Cs2TaAs2O6 (P-3m1); ML-r²SCAN; phonon band center: 292 1/cm
CsDy₂CuSe₄ (Cmcm); ML-r²SCAN+rVV10; Debye temperature θD: 236 K